Machine-learning estimates, not calculations

4H-SiC, V_C-Cu_i pair by ML-HSE06 → binding energy (positive if they attract) (between neutral defects) 2.97 eV
InP (F-43m), 0 state of the interstitial Mn atom, zinc-blende by estimated r2SCAN → migration barrier 0.63 eV
ZnTe (F-43m), Nb_Zn–V_Zn pair in charge state -2, zinc-blende by ML-predicted r2SCAN → migration barrier 1.43 eV
baddeleyite-type HfO2, Br_O-F_O pair by estimated HSE06 → defect-pair binding energy for Br_O(+1) + F_O(+1) → Br_O–F_O(+2) 0.02 eV